Within ML-DFT (r2SCAN), Y6RhO12 (R-3) is found to have a conduction-band effective mass of 11.4 m₀.

CaRb2HfF8 (Pmmm, #47) was studied in ML-DFT (r2SCAN), where its conduction-band effective mass equals 2.00 m₀.